Task: estimate the ML-DFT (r2SCAN) result for Sc5CoIn4 [P4/mmm].
Answer: predicted bandgap energy 0.0 eV